Neural-network predictions for possibly hypothetical materials (not simulated directly).

TcMn12Al3 [P4/mmm] / ML-r2SCAN / predicted energy gap including spin-orbit interaction 0.0 eV
Ca2ScGaN [P4/mmm] / ML-r2SCAN / predicted energy gap including spin-orbit interaction 0.0 eV